ML-HSE06 predicts that a Te-on-Zn antisite defect (Te_Zn) in ZnHgTe2 (#115) (remark: further charges may be stable) has a transition level above valence band (+1/0) of 0.27 eV.

ML-r2SCAN with HSE06 band edges predicts that a Te-on-Ga antisite defect (Te_Ga) in GaNaTe2 (#122) (remark: further charges may be stable) has a transition level above valence band (+1/0) of 0.76 eV.

ML-r2SCAN with HSE06 band edges predicts that a vacant Hf site (Va_Hf) in HfTe2O8 (#15) (remark: further charges may be stable) has a transition level above valence band (+1/0) of 1.63 eV.

ML-DD-RSH-CAM gives Si on Be's site in LiZnBe5BO8 (P-42m) (remark: further charges may be stable) a transition level above valence band (+1/0) of 7.10 eV.

ML-HSE06 predicts that S on P's site in Ga3AlP4 (P-43m) (remark: further charges may be stable) has a transition level above valence band (+1/0) of 2.27 eV.

ML-HSE06 gives H at an interstitial site (H_i) in silver indium selenide (AgInSe2) (#122) (remark: further charges may be stable) a transition level above valence band (+1/0) of 0.94 eV.

ML-DD-RSH-CAM predicts that O substituting for As (O_As) in Sr3As4 (#43) (remark: further charges may be stable) has a transition level above valence band (+1/0) of 0.43 eV.

ML-HSE06 predicts that N on O's site in ZrO2 (Pca21) (remark: further charges may be stable) has a transition level above valence band (+1/0) of 1.91 eV.

ML-r2SCAN+rVV10 with HSE06 band edges gives I substituting for Se (I_Se) in CsAs2Se3 (#62) (remark: further charges may be stable) a transition level above valence band (+1/0) of 1.28 eV.

ML-r2SCAN with HSE06 band edges gives W substituting for Ta (W_Ta) in lutetium tantalate (LuTaO4) (#13) (remark: further charges may be stable) a transition level above valence band (+1/0) of 3.85 eV.

ML-DD-RSH-CAM predicts that a vacant N site (Va_N) in BaSi6N8 (#44) (remark: further charges may be stable) has a transition level above valence band (+1/0) of 3.95 eV.

ML-HSE06 gives La on Sr's site in Sr2GaTaO6 (I4/m) (remark: further charges may be stable) a transition level above valence band (+1/0) of 5.07 eV.